Surrogate-model predictions

Crystal  Symmetry  Case  Theory  Remark  Result
Ga1 N1  -  In-Co pair (In_Ga–Co_i)  estimated HSE06  shallow levels aren't counted  (3+/2+) level relative to the valence band maximum 0.09 eV
C-type Y2O3  -  C-C pair (C_O–C_i)  ML-predicted HSE06  shallow levels aren't counted  (2-/4-) level relative to the valence band maximum 5.22 eV
zircon-type ZrSiO4  -  P-Sn pair (P_Si–Sn_Si)  surrogate HSE06  shallow levels aren't counted  (1+/1-) level relative to the valence band maximum 5.36 eV
cubic C  Fd-3m  O-Li pair (O_C–Li_i)  surrogate HSE06  shallow levels aren't counted  (0/1-) level relative to the valence band maximum 3.36 eV